# Values estimated by a neural network for possibly hypothetical materials

With ML-r²SCAN, we obtain for monoclinic Bi1 Cl4 Fe1 [C2/m] an ε_∞ (r2SCAN) of 4.23.